Estimates, from a fitted model

For each compound: ML-estimated band gap [eV]; ML-estimated Young modulus [GPa]
Eu9Mn2P2O20: 2.47 134
LiLuTe2: 1.91 54
Li2CdSn0.9Ge0.1S4: 2.89 42.7
RbNd2CuSe4: 1.59 61
Ag4SeO: 0.69 39.9
Ag3SBr0.28I0.72: 1.02 29.8
Pr3TaSe0.07O6.93: 3.79 177
potassium metagermanate: 4.83 54
PrSc0.95Au0.05O3: 4.36 217
TbSO: 2.43 124
K2Ca2Ho2Te8Si: 1.60 33.8
CsCeOS: 2.55 61
SrHg2Te3 (#36): 1.14 38.1
Ga4SiC4: 2.01 240
LaSrTeO: 1.96 73
YAgTeS: 1.71 61